Machine-learning estimates, not calculations

[ML-predicted HSE06] rock-salt MgO, Mg at an interstitial site adjacent to the Zn-on-Mg substitution: energy gain upon Zn_Mg(0) + Mg_i(+1) → Zn_Mg–Mg_i(+1) = 1.32 eV
[ML-HSE06] 4H-SiC (P63mc), nearest-neighbour pair of the Sb_Si substitutional defect and the H_i defect: binding energy for all-neutral constituents = 2.6 eV
[surrogate HSE06] zinc-blende SiGe (F-43m), Ca-on-Ge substitution directly beside substitutional Sn on the Ge site, an ordered alloy (remark: shallow levels aren't counted): (-1/-2) level measured from the valence band maximum = 0.64 eV
[surrogate r2SCAN] wurtzite BeO, O-site I with an adjacent O vacancy in charge state +1: energy barrier for diffusion (excluding formation) = 5.13 eV
[ML-HSE06] zinc-blende GaAs, S at a site normally held by As next to Re on the Ga sublattice: complex binding energy, Re_Ga(+1) + S_As(+1) → Re_Ga–S_As(+2) = -0.19 eV
[ML-HSE06] zinc-blende ZnSe (F-43m), Ge_Zn-Cl_i complex (remark: shallow levels aren't counted): ε(+1/-1) referenced to the valence band edge = 1.76 eV
[ML-predicted r2SCAN] TiN, N-site P with an adjacent N vacancy, rock-salt: migration barrier = 3.87 eV
[ML-estimated HSE06] cubic In2O3, Ga atom occupying an In site next to P on the O site: fixed-charge binding energy for Ga_In(0) + P_O(+5) → Ga_In–P_O(+5) = 1.11 eV
[ML-estimated HSE06] germanium, Zn on Ge's site next to interstitial Cr (remark: shallow levels aren't counted): ε(0/-1) − E_V = 0.72 eV
[ML-HSE06] β-Si3N4 (P63/m), nearest-neighbour configuration of Ta at a site normally held by Si and the Mg_Si substitutional defect (remark: shallow levels aren't counted): thermodynamic charge transition level (-2/-3) from the valence band = 5.59 eV
[estimated HSE06] alpha-quartz SiO2 (P3221), extra F atom between lattice sites and a vacancy left by a missing Si atom on neighbouring sites: E_B (neutral) = 2.23 eV
[ML-HSE06] HfZrO4 (Pc), complex of an empty Hf lattice site and a single W atom replacing Zr at nearest-neighbour separation, an ordered alloy: charge-conserving binding energy for W_Zr(+2) + v_Hf(0) → W_Zr–v_Hf(+2) = 0.23 eV
[surrogate r2SCAN] CaF2 (Fm-3m), interstitial Nb carrying total charge +5, fluorite-type: diffusion barrier = 3.22 eV
[ML-predicted HSE06] HfO2, Cd atom at an interstitial site carrying total charge 0, polar orthorhombic: migration barrier = 1.44 eV
[ML-HSE06] HfSiO4 (I41/amd), Al on Hf's site next to Zr on Hf's site: defect-pair binding energy for Al_Hf(-1) + Zr_Hf(0) → Al_Hf–Zr_Hf(-1) = 0.04 eV
[ML-HSE06] ZrSiO4 (I41/amd), Be_Zr-Zr_O complex (remark: shallow levels aren't counted): transition level above valence band (0/-1) = 4.68 eV
[ML-estimated HSE06] zinc-blende CdTe, C on Te's site next to a vacancy of Cd: association energy for C_Te(-2) + v_Cd(-1) → C_Te–v_Cd(-3) = -0.52 eV
[ML-predicted HSE06] θ-Al2O3, substitutional As on the O site next to substitutional Se on the O site: pair binding energy (As_O(-1) + Se_O(0) → As_O–Se_O(-1)) = 0.37 eV
[ML-HSE06] monoclinic ZrO2, Zr vacancy beside a La_Zr substitution: E_B (neutral) = 1.32 eV
[estimated HSE06] h-BN (P63/mmc), C on N's site next to Sc on B's site (remark: shallow levels aren't counted): ε(+2/+1) referenced to the valence band edge = 0.25 eV
[ML-estimated HSE06] cubic BAs, first-neighbour pair formed by substitutional F on the As site and a vacant B site: fixed-charge binding energy for F_As(0) + v_B(-1) → F_As–v_B(-1) = 3.37 eV
[ML-estimated r2SCAN] TiSi2 (Fddd), Re_Si-V_Si pair, C54: long-range migration barrier = 1.83 eV
[estimated HSE06] zinc-blende ZnTe, Ge_Zn–V_Zn pair with charge -2: migration enthalpy = 1.66 eV
[surrogate HSE06] diamond cubic Si, Pd substituting for Si beside substitutional In on the Si sublattice (remark: shallow levels aren't counted): +1/0 thermodynamic level (from VBM) = 0.45 eV